{"formula": "K2Zn2Be2Si3O11", "sg": "Imma", "xc": "ML-r²SCAN", "average electron effective mass [mₑ]": 0.5}